To the reader: each result here is what a machine-learned model estimates the named functional would give, not a calculation or measurement. Some random noise has been added.

For a Co<sub>Ga</sub>-O<sub>i</sub> pair in wurtzite gallium(III) nitride (P6<sub>3</sub>mc), we find the ML-HSE06 E<sub>bind</sub> (energy cost of separating the pair) for neutral defects to be 1.8 eV.
For the association energy (neutral pair from neutral constituents, positive if bound) of zinc replacing silicon adjacent to silver replacing germanium (ZnSi–AgGe) in zinc-blende Si0.5Ge0.5 (F-43m, no. 216, long-range-ordered alloy), ML-HSE06 yields 0.70 eV.
Applied to one Fe atom in an interstitial position in the interfacial region of ScRh<sub>3</sub> (relaxed from COD 2310176)/Si(110) (remark: an idealized interface), ML-r2SCAN gives the interfacial dopant segregation energy as -2.9 eV.
For the Pd<sub>5</sub>B<sub>2</sub> (relaxed from COD 1525620)/Si(100) interface with Mg at a site normally held by Si (remark: an idealized interface), the ML-r2SCAN dopant segregation energy (positive if the dopant prefers the semiconductor interior to every interface site) is -3.8 eV.
In this work, the interstitial detachment energy (cost of moving the added interstitial far from the cluster, all species neutral) for one Mo atom in an interstitial position trapped by the vacancy-centred Ga2V cluster in diamond-cubic Ge (Fd-3m) at the ML-HSE06 level is 2.5 eV.
